Estimated by a model fitted to DFT

compound, symmetry, case, functional, result
Sc2O3, Ia-3, "Mn migration by the interstitial mechanism, bixbyite, charge +2", ML-estimated HSE06 hybrid DFT, migration barrier 1.17 eV
ordered Hf₀.₅Zr₀.₅O₂, "Pc, no. 7", "C(O)–Sr(Hf) center, alloy with ordered site occupancy", ML-predicted HSE06 hybrid DFT, binding energy (positive if they attract) (C_O(-2) + Sr_Hf(-2) → C_O–Sr_Hf(-4)) -1.28 eV
alpha-Al2O3, R-3c, Fe on Al's site next to Se on O's site, surrogate HSE06 hybrid DFT, binding energy (positive if they attract) (Fe_Al(0) + Se_O(0) → Fe_Al–Se_O(0)) 0.62 eV
2H-aluminum nitride, -, Fe(Al)–In(Al) center, estimated HSE06 hybrid DFT, binding energy (positive if they attract) (Fermi level at mid-gap) 0.01 eV